Rough figures, taken from calculations and perturbed at random

With approximate HSE06, we obtain for the nearest-neighbour configuration of the Ti-on-Hf substitution and substitutional Si on the Hf site in baddeleyite-type HfO2 (remark: some electrons of Si_Hf–Ti_Hf(-3) may be the host's own; some electrons of Si_Hf(-2) may be the host's own) a binding energy associated with Si_Hf(-2) + Ti_Hf(-1) → Si_Hf–Ti_Hf(-3) of -0.02 eV.